Machine-learning estimates for possibly hypothetical materials (not simulated directly):

ML-r2SCAN+rVV10 run on Cr(110) coating on HfSi2(101) (remark: this method failed a lab check) finished: ideal work of separation = 3.76 J/m²
ML-r2SCAN+rVV10 run on C7H8N6O2S [#15] (remark: without LO-TO splitting) finished: highest-frequency Γ mode without LO–TO splitting = 3353 cm-1
ML-r2SCAN+rVV10 run on CuCeFrS3 [#8], at 300 K finished: isotopically pure lattice thermal conductivity = 1.98 W/m-K
ML-r2SCAN run on AuSF9 [#146] finished: electronic contribution to the dielectric constant from r2SCAN = 2.38